Calculated results with some random noise added

Crystal	System	Theory	Remark	Charge-conserving binding energy for Mg_Hf(-1) + Mg_Hf(0) → Mg_Hf–Mg_Hf(-1) [eV]
monoclinic HfO2	magnesium atom occupying a hafnium site beside magnesium replacing a hafnium atom	approximate HSE06	the host may rearrange around Mg_Hf–Mg_Hf(-1)	1.42